Q: What does ML-DFT-r2SCAN give for Co4 Ir3 in Immm, orthorhombic (remark: without LO-TO splitting)?
A: The ω_max(Γ) is 254 cm^-1.